| crystal | symmetry | case | functional | result |
|---|---|---|---|---|
| NaLi3O2 | P4/nmm | - | ML-r2SCAN+SOC | SOC-induced valence-band spin splitting 0.00 meV |
| CuAuO₂ | C2/m | - | ML-r2SCAN | reflectivity at 550 nm 37.2 % |
| In₆Al₆SbAs₁₁ | P1 | interstitial Ne atom | ML-r2SCAN+rVV10, against HSE06's band edges | depth of the defect's deepest level from the nearer band edge 0.260 eV |
| Mn₅(AsO₄)₃Br | P6₃/m | - | ML-r2SCAN+U shifted to the HSE06 gap | photovoltaic efficiency limit of a 0.5 μm film from direct optical transitions 0.1 % |
| InCr₂F₆ | C2 | - | ML-r2SCAN+U | hole density-of-states effective mass 12.3 m_0 |
| ScLaRhIr | F4̄3m | - | ML-r2SCAN | average interband contribution to Im(ε) in the 800–2500 nm range 49.5 |
| Y₄NbSi₃ | P4/mmm | - | ML-r2SCAN | solar-weighted absorptance of an optically thick sample 48.4 % |
| LiCuLu2Te4 | P2221 | - | ML-r2SCAN+rVV10 | cohesive energy per atom 4.32 eV/atom |
| U₃Pd₂C₅ | I4/mmm | - | ML-r2SCAN | imaginary part of the dielectric function at 633 nm 16.4 |
| Ni5Cu | Pmmn | - | ML-r2SCAN | energy of the lowest non-ferromagnetic order relative to the ferromagnetic state 27 meV per magnetic atom |
| Zr₃O₃N₂ | Cm | - | ML-r2SCAN | max. e31,f (clamped film) 0.265 C/m² |
| K₃Ag₄F₉ | R3̄m | - | ML-r2SCAN+rVV10 | imaginary part of the dielectric constant due to interband transitions at 1 eV 3.23 |
| Ca₂Cu₄AlGe₃ | P4̄m2 | - | ML-r2SCAN | second-order elastic constant C12 37 GPa |
| PbV16S24 | P-1 | - | ML-PBEsol | magnetization 0.004 T |
| Y2Au4Ga3Sc | P-4m2 | - | ML-r2SCAN | L* (CIELAB colour) 76.0 |
| AlPt2Sb | P63/mmc | - | ML-r2SCAN | Poisson's ratio 0.358 |
| Sr₆Y₇P₃O₂₄ | Cc | - | ML-r2SCAN | maximum squared thickness-shear coupling factor 4.4 % |
| Pt(111)/Ba₂ZnSb₂(011) interface | - | - | ML-r2SCAN+rVV10 | smallest cross-interface atomic separation 2.60 Å |
| Na₂Ag₂USe₄ | C2/m | - | ML-HSE06 | estimated direct band gap 1.89 eV |
| Au2Ni3IrGe4 | Pnma | - | ML-r2SCAN | E_form (SOC) -0.17 eV/atom |
| Cs₄MgBr₆ | R3̄c | - | ML-r2SCAN | r2SCAN band gap without spin-orbit coupling 4.74 eV |
| Zr₄Mn₃Fe₃Ni₂ | Amm2 | - | ML-r2SCAN | elastic modulus (E) 183 GPa |
| γ-Na₂UF₆ | - | - | ML-r2SCAN+U | Debye velocity 2.42 km s⁻¹ |
| BiTaO₄ | Cmc2₁ | - | ML-HSE06 | electronic zero-frequency reflectivity R(0) 0.148 |